Estimates, from a fitted model

# ML-estimated band gap [eV]; ML-estimated formation enthalpy [eV/atom]; ML-estimated Vickers hardness [GPa]; ML-estimated melting temperature T_m [K]; ML-estimated optical dielectric constant
Ca₀.₉₆Ti₀.₇₅Sn₀.₂₅O₃ = 3.44 -3.22 8 2000 4.9
Cd₃MgSrTe₅ = 1.88 -0.86 1.1 1200 6.8
BiCl₀.₈Br₀.₂O = 3.08 -1.33 1.2 930 5.9
B₂Na₂Se₅ = 2.44 -0.58 1.4 650 4.5
Ag₀.₀₆Cu₀.₉₄Fe₂S₃ = 0.58 -0.51 2.0 1200 11
AlBa₂FeO₅ = 2.65 -2.86 5.8 1900 3.8
Fe3Cu2Bi3Se3S = 0.36 -0.27 2.3 950 17
Al₃K₃P₄ = 2.03 -0.78 3.1 1400 5.9
GeSeTe = 1.06 -0.22 1.7 790 9
In₁.₆₈Zr₀.₃₂CuS₃.₅ = 1.41 -0.79 2.9 1300 7.9
CsS₂Sc = 3.18 -2.01 2.5 1700 5.1
Ca₃Ge₆N₁₀ = 3.25 -0.63 13 1700 4.7
S₀.₈₅O₀.₁₅ (space group P2₁/c, No. 14) = 2.67 -0.24 1.0 350 4.4
Ag₂CaGeSe₄ = 1.42 -0.72 1.5 1100 7.5
Ba0.1Sr0.9Cd2As2 = 0.71 -0.71 2.3 1400 12
K2NaAlP2 = 1.94 -0.71 2.4 1100 5.5